Estimates, from a fitted model

For each compound: ML-estimated cell parameter c [nm]; ML-estimated Debye characteristic temperature [K]
YAl3Ni2 [P6/mmm] is 0.3904 490